Learned estimates of DFT results for materials that may not exist:

Calculations on Sb3MgThS7 in Cm, #8 with ML-DFT-PBEsol yield a shear modulus of elasticity of 17 GPa.

Calculations on La2IrTa3O12 in P-1, #2 with ML-r²SCANh yield an estimated band gap of 2.7 eV.

Calculations on MnZn6Co2O12 in I-42d, #122 with ML-r²SCAN+U yield a bulk modulus K of 163 GPa.

Calculations on Zn incorporated on the N sublattice in Hf2N2Se in P6_3/mmc, #194 (in the growth that favours it most) with ML-r²SCAN with HSE06 band edges (remark: further charges may be stable) yield a formation energy (EF = Eg/2) of 3.1 eV.

Calculations on HfCoAs in F-43m with ML-DFT (r2SCAN) (remark: without LO-TO splitting) yield a highest Γ-point phonon frequency of 253 cm-1.

With ML-DFT (r2SCAN), we obtain for PdBe4 in I4/m, #87 a bulk modulus K of 154 GPa.

With ML-RPBE, we obtain for the (010) surface of Ir2W3O12 in Cmm2 a S adsorption energy (RPBE) of -1.1 eV.

Calculations on Li incorporated on the Mg sublattice in magnesium silicon phosphide (MgSiP2) in Pna2_1, #33 with ML-r²SCAN with HSE06 band edges (remark: further charges may be stable) yield a transition level ε(0/-) measured from the VBM of 0.3 eV.

Calculations on Ba8BeHgPt2S8 in I-42d with ML-HSE06 with spin-orbit coupling where it matters, averaged at 300 K, over all directions yield an avg. mh* at the HSE06 level of 1.6 mₑ.

Calculations on LiPbBiCl6 in P-31c with ML-r²SCAN+rVV10 yield a bulk modulus K of 26 GPa.

With ML-DFT (r2SCAN), we obtain for FeHfZrS5 in P4/nmm a room-temperature resistivity of 73 μΩ·cm.

Calculations on a La2PdAu3Ge4(001) slab in P-4m2, #115 with ML-DFT-PBEsol yield a work function φ of 4.4 eV.